amorphous Si70Y30 oxide by ML-DFT-r2SCAN (remark: a learned potential made the glass) -> formation energy -3.2 eV/atom
amorphous Si68Sc32 oxide by ML-DFT-r2SCAN (remark: a learned potential made the glass) -> formation energy -3.1 eV/atom
Te₀.₄₉Ga₀.₄₁Se₀.₁ glass by ML-r²SCAN+D3 (remark: a learned potential made the glass) -> formation energy -0.3 eV/atom
Ta₀.₅₆Si₀.₃₁La₀.₁₃O₂.₂₁ glass by ML-DFT-r2SCAN (remark: a learned potential made the glass) -> formation energy -3.0 eV/atom
Si₀.₈Ti₀.₁₆Mg₀.₀₄Ox glass by ML-DFT-r2SCAN (remark: a learned potential made the glass) -> formation energy -2.9 eV/atom
Se₀.₄₁Te₀.₄Si₀.₁₅Ga₀.₀₄ glass by ML-r²SCAN+D3 (remark: a learned potential made the glass) -> formation energy -0.1 eV/atom
Se₀.₅₂Te₀.₄₈ glass by ML-r²SCAN+D3 (remark: a learned potential made the glass) -> formation energy 0.1 eV/atom
amorphous As81Al19 oxynitride with 22% N by ML-DFT-r2SCAN (remark: a learned potential made the glass) -> formation energy -1.7 eV/atom